# ML estimates

ML-r²SCAN run on Na2S (111) surface (Fm-3m, No. 225) finished: ionization energy = 4.1 eV
ML-r2SCAN+rVV10 run on Tb2SiO4Se (010) surface (Pbcm, No. 57) (remark: 4f levels left out) finished: ionization energy = 5.8 eV
ML-r²SCAN run on C14H14Cl2N2O4Zn (110) surface (C2/c, No. 15) finished: ionization energy = 6.4 eV
ML-r²SCAN run on Nd2CoPoS3 (Pnma), (100) surface (remark: 4f levels left out) finished: ionization energy = 5.0 eV
ML-r²SCAN run on SiAs9 (20-1) surface (C2/m, No. 12) finished: ionization energy = 5.3 eV
ML-r²SCAN run on SrAl2GeO6 (11-23) surface (P312, No. 149) finished: ionization energy = 6.3 eV
ML-r2SCAN+rVV10 run on Ga3O4 (02-21) surface (R3c, No. 161) finished: ionization energy = 6.1 eV
ML-r2SCAN+rVV10 run on Mo2Se3S (P63/mmc), (20-21) surface finished: ionization energy = 5.2 eV
ML-r2SCAN+U run on RaPdSe2F2 (001) surface (I4/m, No. 87) finished: ionization energy = 5.5 eV
ML-r²SCAN run on Ca2RuO4 (130) surface (Pbam, No. 55) finished: ionization energy = 3.3 eV
ML-r²SCAN run on Ca11CdO12 (111) surface (P4/mmm, No. 123) finished: ionization energy = 4.0 eV
ML-r²SCAN run on CaHPO4·2H2O (001) surface (Cc, No. 9) finished: ionization energy = 7.1 eV
ML-r²SCAN run on YSbS3 (001) surface (P21/m, No. 11) finished: ionization energy = 6.1 eV
ML-r²SCAN run on Ca2SnGeS4 (10-10) surface (P31, No. 144) finished: ionization energy = 4.6 eV
ML-r²SCAN run on Hf3SiO2N4 (111) surface (Ibca, No. 73) finished: ionization energy = 5.5 eV
ML-r2SCAN+rVV10 run on Cs3(SH)S (011) surface (P21/c, No. 14) finished: ionization energy = 2.6 eV
ML-r²SCAN run on Bi2O2(SO4) (C2/c, No. 15), (10-1) facet finished: ionization energy = 6.0 eV
ML-r²SCAN run on CdZnGe2P4 (100) surface (I-4, No. 82) finished: ionization energy = 5.3 eV
ML-r²SCAN run on MgGa(HPO4)(PO4)·2H2O (P21), (001) surface finished: ionization energy = 7.9 eV
ML-r2SCAN+rVV10 run on Sr2GeTe4 (P21/m), (10-1) surface finished: ionization energy = 4.2 eV
ML-r2SCAN+rVV10 run on Cs2KP (0001) surface (P63/mmc, No. 194) finished: ionization energy = 1.5 eV
ML-r²SCAN run on Ba2ZrHfO6 (Fm-3m), (211) surface finished: ionization energy = 5.3 eV
ML-r²SCAN run on BiZrTaO6 (P42nm), (110) surface finished: ionization energy = 6.8 eV
ML-r²SCAN run on Ti6Si7O26 (001) surface (P21, No. 4) finished: ionization energy = 8.1 eV